Crystal  Symmetry  Method  Remark  top zone-centre optical mode [cm⁻¹]
AlGaSe4  Pca2_1  ML-r2SCAN+rVV10  without LO-TO splitting  402
Ca2InO4Cl  Pbcm  ML-r2SCAN+U  without LO-TO splitting  777
Ca6CoN5  P63/mcm  ML-r²SCAN  without LO-TO splitting  713
Tl6S7  P2_1/m  ML-r2SCAN+rVV10  without LO-TO splitting  376
Ba3NF3  Pm-3m  ML-r²SCAN  without LO-TO splitting  249
ZnScCrO4  Imma  ML-r2SCAN+U  without LO-TO splitting  663
AlGeAs  I422  ML-r²SCAN  without LO-TO splitting  364
Gd2Ge2O5(GeO3)2  P21/c  ML-r²SCAN  without LO-TO splitting  928
CoInKO4  P41  ML-r2SCAN+U  without LO-TO splitting  735
Ra2CrNbS6  C2/m  ML-r²SCAN  without LO-TO splitting  401
cubic thallium cadmium fluoride  -  ML-r2SCAN+rVV10  without LO-TO splitting  377
Ag2B2SiS6  Cc  ML-r²SCAN  without LO-TO splitting  772
Y7Mn8TiTe8O48  P-1  ML-r2SCAN+U  without LO-TO splitting  778
ScCr2B6  P6/mmm  ML-r²SCAN  without LO-TO splitting  968
Ba3MgCe2Se9  P6_3/mmc  ML-r²SCAN  without LO-TO splitting  286
La2ReC  P4/mbm  ML-r²SCAN  without LO-TO splitting  736
Sc4GeO7  Pmn2_1  ML-r²SCAN  without LO-TO splitting  711
Ag2ZnSiS4  I-4  ML-r2SCAN+rVV10  without LO-TO splitting  495
Mg3CrRh2S3F15  C2/c  ML-r2SCAN+U  without LO-TO splitting  716
BiNi2InO6  R3  ML-r²SCAN  without LO-TO splitting  594
GeV4Se4S4  F-43m  ML-r²SCAN  without LO-TO splitting  393
Ba2SmInS5  P-1  ML-r2SCAN+rVV10  without LO-TO splitting  354
RhAl2  I4/mmm  ML-r²SCAN  without LO-TO splitting  394
Cu2CdSnTe3S  Cm  ML-r2SCAN+rVV10  without LO-TO splitting  292